To the reader: each result here is what a machine-learned model estimates the named functional would give, not a calculation or measurement. Some random noise has been added.

The Eb for neutral pair from neutral constituents (positive means attraction) obtained with ML-predicted HSE for a vacancy of C next to interstitial Ag in 3C-SiC (F-43m) is about 6.0 eV.
For the Cr(Hf)-N(O) associate in HfO₂ (Pca2₁, No. 29), ML-predicted HSE gives the binding energy for neutral defects (energy released on pairing) as about 1.82 eV.
Note on an extra Mo atom between lattice sites added to a vacant site bordered by three B in substitutional positions in Si-I (remark: all defects neutral): interstitial trapping energy with ML-predicted HSE is 3.6 eV.
ML-predicted HSE | a gallium substitutional on zirconium complexed with a phosphorus substitutional on oxygen (GaZr–PO) in zircon (ZrSiO4) | binding energy (positive if bound) for neutral defects | about 3.3 eV
Using ML-predicted HSE, we find that the interstitial trapping energy (energy before capture minus energy after, neutral charge states throughout) for the complex formed when a single vanadium interstitial joins a complex of one vacancy and two Al on adjoining lattice sites in Si (elemental silicon) is 2.5 eV.
Turning to LaSi₂ (ThSi2 type) on Ge (100) with one Li atom in an interstitial position at the interface (remark: an idealized interface), the ML-predicted r²SCAN segregation energy (negative when the best interface site is more stable than a site inside the semiconductor) amounts to about -0.79 eV.
This section concerns Mo (110) bonded to berlinite-structured AlPO₄ (101̄2) with Mn at a coverage of 0.44 ML in between (remark: not checked against measurements), whose relaxed separation work (lower of the values for leaving the impurity on the film or on the substrate) in ML-predicted r²SCAN is about 1.2 J/m2.
For the relaxed interfacial work of separation of Pd (001) on ζ-Fe2N-structured W₂C (111) with an amount of H equivalent to 1/2 ML between them (remark: not checked against measurements), ML-predicted r²SCAN yields 3.0 J/m2.
Using ML-predicted HSE, we find that the binding energy (positive if they attract) (between neutral defects) for a defect pair of Sn replacing Si and interstitial Ta in zinc-blende Si0.5Ge0.5 (atomically ordered alloy) is 0.1 eV.
Question: For the Pd/Ge (100) heterointerface hosting an extra Mo atom between lattice sites (remark: an idealized interface), what is the bulk-to-interface segregation energy in ML-predicted r²SCAN? Answer: -2.4 eV.
